# A fitted model's guesses for materials that may not exist

* interface of Pb0.5Sr0.5TiO3 with Ag0.5K0.5TaO3 on a (001) KTaO3 substrate: an ML model of a dielectric-dependent hybrid+SOC (remark: this method failed a lab check) electron barrier from the first layer into the second 0.13 eV